Surrogate-model predictions

estimated r2SCAN meta-GGA run on rhombohedral AlLaO3, interstitial vanadium diffusion, q=+5 finished: migration barrier = 2.46 eV
surrogate r2SCAN meta-GGA run on zircon-type ZrSiO4, interstitial I diffusion, q=+1 finished: migration barrier = 0.28 eV
ML-predicted HSE06 hybrid DFT run on ZrHfO4 (Pc, No. 7), Si_Hf-Re_Zr associate, ordered mixed crystal (remark: shallow levels aren't counted) finished: E_CBM - E(+/2+) = 2.55 eV
ML-estimated HSE06 hybrid DFT run on θ-Al2O3 (C2/m, No. 12), In_Al-I_O associate (remark: shallow levels aren't counted) finished: E(+/2+) - E_VBM = 0.55 eV
ML-predicted r2SCAN meta-GGA run on garnet Al5Y3O12, interstitial Br diffusion, q=+3 finished: migration barrier = 1.15 eV
ML-estimated HSE06 hybrid DFT run on rutile SnO2, V_Sn-C_O associate finished: binding energy of the complex for (C_O–V_Sn)′ from C_O•• + V_Sn′′′ (positive means attraction) = 5.92 eV
estimated HSE06 hybrid DFT run on C (Fd-3m), Lu on C's site next to N on C's site finished: binding energy of the complex for (Lu_C–N_C)• from Lu_C× + N_C• (positive means attraction) = 2.92 eV
ML-predicted HSE06 hybrid DFT run on beta-Si3N4 (P63/m, No. 176), La_Si-Ca_Si associate finished: binding energy of the complex for (Ca_Si–La_Si)′′′ from Ca_Si′′ + La_Si′ (positive means attraction) = -0.73 eV
ML-HSE06 hybrid DFT run on monoclinic ZrO2 (P21/c), Be on Zr's site next to Ga on Zr's site finished: binding energy of the complex for Fermi level at the host's own trapped hole's level (positive means attraction) = 0.7 eV
ML-HSE06 hybrid DFT run on beta-Ga2O3 (C2/m, No. 12), O_i-V_Ga associate (remark: shallow levels aren't counted) finished: E(+/2+) - E_VBM = 1.04 eV
ML-predicted HSE06 hybrid DFT run on zinc-blende SiGe (F-43m), Ga on Si's site next to Pd on Si's site, an ordered alloy finished: binding energy of the complex for (Ga_Si–Pd_Si)× from Ga_Si′ + Pd_Si• (positive means attraction) = 0.28 eV
estimated HSE06 hybrid DFT run on wurtzite ZnO, Mn_i-Ti_Zn associate (remark: shallow levels aren't counted) finished: E(+/2+) - E_VBM = 1.98 eV
surrogate HSE06 hybrid DFT run on wurtzite AlN (P63mc, No. 186), Zr_Al-Sn_Al associate finished: binding energy of the complex for neutral pair from neutral constituents (positive means attraction) = 1.44 eV
ML-estimated HSE06 hybrid DFT run on zinc-blende ZnSe (F-43m), Sc on Zn's site next to Si on Zn's site finished: binding energy of the complex for (Sc_Zn–Si_Zn)••• from Sc_Zn• + Si_Zn•• (positive means attraction) = -0.6 eV
ML-estimated r2SCAN meta-GGA run on GaN (P63mc), Zr migration by the vacancy mechanism, wurtzite, on Ga's site, paired with a vacancy of Ga, charge -2 finished: migration barrier = 2.35 eV
estimated HSE06 hybrid DFT run on c-Si, C_i-Be_i associate (remark: shallow levels aren't counted) finished: E(0/+) - E_VBM = 0.56 eV